# Approximate values from a learned model for materials that may not exist

a film of largely disordered Zn on a-HfO2 was studied in ML-r2SCAN (remark: a learned potential made the glass), where its unrelaxed W_sep equals 0.8 J m⁻².
YTh2MnCu10Ni4 (space group Immm, #71) was studied in ML-r2SCAN, where its heat of formation equals -0.2 eV atom⁻¹.